Estimated by a model fitted to DFT

compound  space group  system  functional  result
zinc-blende indium phosphide  F-43m  Sb substituting for In neighboring B substituting for In  ML-predicted HSE06  pairing energy for neutral defects (positive = bound) 0.08 eV
diamond cubic silicon  -  vanadium interstitial neighboring As on a lattice site  estimated HSE06  pairing energy for neutral defects (positive = bound) 0.49 eV
rutile TiO2  P42/mnm  Ca on Ti's site next to Ni on Ti's site  estimated HSE06  pairing energy for Ca_Ti (q = 0) + Ni_Ti (q = 0) -> (Ca_Ti–Ni_Ti) (q = 0) (positive = bound) 0.57 eV
monoclinic HfO2  P21/c  W on Hf's site next to interstitial Na  surrogate HSE06  pairing energy for W_Hf (q = 0) + Na_i (q = +1) -> (W_Hf–Na_i) (q = +1) (positive = bound) 0.15 eV
cubic gallium phosphide  -  Ni substituting for Ga neighboring Ca substituting for Ga  ML-estimated HSE06  pairing energy for neutral defects (positive = bound) 0.3 eV
rutile SnO2  P42/mnm  Sc on Sn's site next to interstitial H  estimated HSE06  pairing energy for neutral defects (positive = bound) 2.88 eV
ordered Hf0.5Zr0.5O2  Pc  Ti substituting for Hf neighboring Sr substituting for Hf, ordered alloy  ML-predicted HSE06  pairing energy for Sr_Hf (q = -2) + Ti_Hf (q = -1) -> (Sr_Hf–Ti_Hf) (q = -3) (positive = bound) -0.16 eV
bixbyite In2O3  Ia-3  Ag on In's site next to As on O's site  ML-estimated HSE06  pairing energy for Ag_In (q = 0) + As_O (q = +5) -> (Ag_In–As_O) (q = +5) (positive = bound) 3.43 eV
wurtzite aluminum nitride  P6_3mc  Sn substituting for Al neighboring Ag substituting for Al  surrogate HSE06  pairing energy for Ag_Al (q = -2) + Sn_Al (q = +1) -> (Ag_Al–Sn_Al) (q = -1) (positive = bound) 1.09 eV
hexagonal lanthanum oxide  -  Mn interstitial neighboring C substituting for La  ML-HSE06  pairing energy for C_La (q = +1) + Mn_i (q = +4) -> (C_La–Mn_i) (q = +5) (positive = bound) 1.32 eV
alpha-quartz GeO2  P3121  C on O's site next to interstitial N  ML-estimated HSE06  pairing energy for EF at the CBM (positive = bound) 0.1 eV
4H-silicon carbide  P6_3mc  vanadium substituting for Si neighboring As substituting for C  ML-estimated HSE06  pairing energy for As_C (q = +1) + vanadium_Si (q = -1) -> (As_C–vanadium_Si) (q = 0) (positive = bound) 1.19 eV
c-boron nitride  -  Ni interstitial neighboring Cl substituting for N  estimated HSE06  pairing energy for EF at the VBM (positive = bound) -2.67 eV
α-quartz SiO2  P3221  interstitial Be next to interstitial Cu  ML-predicted HSE06  pairing energy for Be_i (q = 0) + Cu_i (q = -1) -> (Be_i–Cu_i) (q = -1) (positive = bound) 0.76 eV
monoclinic ZrO2  P21/c  Nb on Zr's site next to interstitial Co  ML-estimated HSE06  pairing energy for Nb_Zr (q = 0) + Co_i (q = 0) -> (Nb_Zr–Co_i) (q = 0) (positive = bound) 0.4 eV
β-silicon nitride  P6_3/m  Re substituting for Si neighboring Ca substituting for Si  ML-estimated HSE06  pairing energy for EF at the VBM (positive = bound) 0.44 eV
2H-tungsten diselenide  -  Br substituting for Se neighboring B substituting for W  ML-HSE06  pairing energy for EF at the CBM (positive = bound) 1.51 eV
fluorite calcium fluoride  -  Ni interstitial neighboring P substituting for Ca  surrogate HSE06  pairing energy for P_Ca (q = +1) + Ni_i (q = +1) -> (P_Ca–Ni_i) (q = +2) (positive = bound) 0.67 eV
zincite (zinc oxide)  -  Be interstitial neighboring Br substituting for O  ML-predicted HSE06  pairing energy for neutral defects (positive = bound) -0.63 eV
cubic yttrium oxide  -  Zn substituting for Y neighboring Ga substituting for Y  ML-estimated HSE06  pairing energy for Ga_Y (q = 0) + Zn_Y (q = 0) -> (Ga_Y–Zn_Y) (q = 0) (positive = bound) 0.58 eV
zircon-type hafnium silicate  -  Na interstitial neighboring a Si-on-Hf antisite defect  ML-HSE06  pairing energy for Si_Hf (q = -2) + Na_i (q = +1) -> (Si_Hf–Na_i) (q = -1) (positive = bound) 2.13 eV
carbon  Fd-3m  In on a lattice site neighboring Al on a lattice site  surrogate HSE06  pairing energy for Al_C (q = +1) + In_C (q = +1) -> (Al_C–In_C) (q = +2) (positive = bound) 4.56 eV
cubic Sc2O3  Ia-3  B on Sc's site next to Hf on Sc's site  surrogate HSE06  pairing energy for B_Sc (q = -1) + Hf_Sc (q = -1) -> (B_Sc–Hf_Sc) (q = -2) (positive = bound) 0.74 eV
rhombohedral perovskite lanthanum aluminate  -  Ta substituting for La neighboring As substituting for La  ML-predicted HSE06  pairing energy for As_La (q = 0) + Ta_La (q = +2) -> (As_La–Ta_La) (q = +2) (positive = bound) 0.57 eV
molybdenite (molybdenum disulfide)  P6_3/mmc  Sr substituting for Mo neighboring Se substituting for S  ML-predicted HSE06  pairing energy for Se_S (q = 0) + Sr_Mo (q = -1) -> (Se_S–Sr_Mo) (q = -1) (positive = bound) 0.08 eV
zinc-blende gallium arsenide  -  Sr substituting for Ga neighboring Be substituting for Ga  ML-predicted HSE06  pairing energy for EF at midgap (positive = bound) -0.05 eV
cuprite cuprous oxide  -  Ni interstitial neighboring N substituting for O  ML-HSE06  pairing energy for EF at the CBM (positive = bound) 0.25 eV
IGZO  P2/m  La substituting for Ga neighboring Ag substituting for Ga, ordered alloy  ML-predicted HSE06  pairing energy for neutral defects (positive = bound) 0.41 eV
zinc-blende ZnSe  F-43m  Mg on Zn's site next to interstitial Cl  estimated HSE06  pairing energy for neutral defects (positive = bound) 0.3 eV
diamond-cubic germanium  Fd-3m  Na interstitial neighboring As on a lattice site  estimated HSE06  pairing energy for As_Ge (q = +1) + Na_i (q = +1) -> (As_Ge–Na_i) (q = +2) (positive = bound) -0.32 eV
MgO  Fm-3m  B on Mg's site next to Fe on Mg's site  ML-predicted HSE06  pairing energy for EF at the VBM (positive = bound) 0.08 eV
antiferrodistortive strontium titanate  -  S substituting for O neighboring Lu substituting for Ti  surrogate HSE06  pairing energy for Lu_Ti (q = -1) + S_O (q = +6) -> (Lu_Ti–S_O) (q = +5) (positive = bound) 0.35 eV